Ge4Ir3La2Rh in P-4m2 by ML-r²SCAN -> estimated bandgap 0.00 eV
CoFePt4 in P4/mmm by ML-r²SCAN -> estimated bandgap 0.00 eV
NiSTi in R3 by ML-r²SCAN -> estimated bandgap 0.00 eV
AlAsKNO7 in P2_1 by ML-r²SCAN -> estimated bandgap 3.97 eV
CaF6Os in R-3 by ML-r²SCAN -> estimated bandgap 0.63 eV
MnTaTe2 in Cmce by ML-r2SCAN+rVV10 -> estimated bandgap 0.00 eV
Cu2MgO4 in Imma by ML-r2SCAN+rVV10 -> estimated bandgap 0.40 eV
Pd5NiAs in P4/mmm by ML-r²SCAN -> estimated bandgap 0.00 eV
KSSbTe in P-1 by ML-r2SCAN+rVV10 -> estimated bandgap 1.17 eV
MgCoB4 in P6/mmm by ML-r²SCAN -> estimated bandgap 0.00 eV
Ga4Zr4Ta3NbO24 in Pm by ML-r2SCAN+rVV10 -> estimated bandgap 3.17 eV
CLa in I4/mmm by ML-r2SCAN+rVV10 -> estimated bandgap 0.00 eV